Estimated by a model fitted to DFT

Q: What does ML-r2SCAN+rVV10 give for CoSi₂ (110) on top of CuGaS₂ (101) (remark: this method failed a lab check: work of separation)?
A: The work of separation per unit area is 1.41 J/m2.

Task: estimate the ML-r2SCAN+rVV10 result for SrRuO₃ (010) on top of LaCuO₃ (011̄2).
Answer: work of separation per unit area 3.46 J/m2

Q: What does ML-r2SCAN+rVV10 give for Pm-3m TiTc(110) on P63/mmc Co(0001)?
A: The work of separation per unit area is 4.89 J/m2.

Q: What does ML-r2SCAN+rVV10 give for Pt (111) on top of HfW₂ (110)?
A: The work of separation per unit area is 6.34 J/m2.

Task: estimate the ML-r2SCAN+rVV10 result for P-421m AgYTe2(001) on Pbcn BiVO4(010).
Answer: work of separation per unit area 0.76 J/m2

Q: What does ML-r2SCAN+rVV10 give for Fdd2 Ba3P4(100) on P213 FeSi(100)?
A: The work of separation per unit area is 1.98 J/m2.

Q: What does ML-r2SCAN+rVV10 give for CuPN₂ (101) on top of NaF (100)?
A: The work of separation per unit area is 0.55 J/m2.

Task: estimate the ML-r2SCAN+rVV10 result for P-6m2 MoP(10-10) on Pm-3m RbCaF3(100) (remark: this method failed a lab check: work of separation).
Answer: work of separation per unit area 0.38 J/m2

Q: What does ML-r2SCAN+rVV10 give for RuSb₂ (110) on top of YF₃ (010)?
A: The work of separation per unit area is 0.32 J/m2.

Q: What does ML-r2SCAN+rVV10 give for Au(001) on TaSi2(11−21) (C40 structure) (remark: this method has passed no lab check, and failed one on pairs that react)?
A: The interface separation energy is 2.76 J/m2.

Task: estimate the ML-r2SCAN+rVV10 result for ScPt₃ (100) on top of RbCl (110) (remark: this method failed a lab check: work of separation).
Answer: work of separation per unit area 0.5 J/m2

Q: What does ML-r2SCAN+rVV10 give for TiTc (110) on top of ScPt (110)?
A: The work of separation per unit area is 3.38 J/m2.

Task: estimate the ML-r2SCAN+rVV10 result for SrO (100) on top of MgH₂ (100).
Answer: work of separation per unit area 0.58 J/m2

Task: estimate the ML-r2SCAN+rVV10 result for TiRu (110) on top of HfW₂ (110).
Answer: work of separation per unit area 5.15 J/m2

Task: estimate the ML-r2SCAN+rVV10 result for Co₂MnGa (110) on top of ThRh₃ (110).
Answer: work of separation per unit area 4.48 J/m2

Q: What does ML-r2SCAN+rVV10 give for ZrGe (110) on top of YScO₃ (100) (remark: this method failed a lab check: work of separation)?
A: The work of separation per unit area is 1.87 J/m2.

Task: estimate the ML-r2SCAN+rVV10 result for R-3m KNdTe2(10-14) on Fm-3m RbCl(110).
Answer: work of separation per unit area 0.42 J/m2

Task: estimate the ML-r2SCAN+rVV10 result for CrO₂ (100) on top of Nb₃Sn (110).
Answer: work of separation per unit area 4.54 J/m2

Q: What does ML-r2SCAN+rVV10 give for CoSi₂ (110) on top of GaO₂H (100) (remark: this method failed a lab check: work of separation)?
A: The work of separation per unit area is 0.7 J/m2.

Q: What does ML-r2SCAN+rVV10 give for YScO₃ (100) on top of SmSF (001)?
A: The work of separation per unit area is 1.04 J/m2.

Q: What does ML-r2SCAN+rVV10 give for LaRh₂ (111) on top of TiB₂ (0001)?
A: The work of separation per unit area is 4.54 J/m2.

Task: estimate the ML-r2SCAN+rVV10 result for Ni₂In₃ (011̄1) on top of ScSi (010).
Answer: work of separation per unit area 1.8 J/m2

Task: estimate the ML-r2SCAN+rVV10 result for Pd₂B (010) on top of NaBr (100) (remark: this method failed a lab check: work of separation).
Answer: work of separation per unit area 0.58 J/m2

Q: What does ML-r2SCAN+rVV10 give for Fe₃Al₂Si₄ (001) on top of CoGe (100)?
A: The work of separation per unit area is 3.33 J/m2.

Task: estimate the ML-r2SCAN+rVV10 result for Fm-3m TbTe(100) on Pnma Cr3C2(101).
Answer: work of separation per unit area 2.19 J/m2

Task: estimate the ML-r2SCAN+rVV10 result for P6/mmm HfB2(0001) on Fm-3m HfN(100).
Answer: work of separation per unit area 3.7 J/m2

Task: estimate the ML-r2SCAN+rVV10 result for PtSe₂ (0001) on top of NdGa₂ (101̄1).
Answer: work of separation per unit area 1.15 J/m2

Q: What does ML-r2SCAN+rVV10 give for ZrOS (110) on top of K₂Te (110)?
A: The work of separation per unit area is 0.92 J/m2.

Q: What does ML-r2SCAN+rVV10 give for TmMg (100) on top of YNi₂ (100)?
A: The work of separation per unit area is 2.94 J/m2.

Task: estimate the ML-r2SCAN+rVV10 result for Pm-3m NbRh3(100) on Fm-3m YH2(110).
Answer: work of separation per unit area 2.72 J/m2

Q: What does ML-r2SCAN+rVV10 give for VN (100) on top of RuTe₂ (100) (remark: this method failed a lab check: work of separation)?
A: The work of separation per unit area is 1 J/m2.

Q: What does ML-r2SCAN+rVV10 give for Ni₃Si (100) on top of Ti₂O (0001)?
A: The work of separation per unit area is 5.93 J/m2.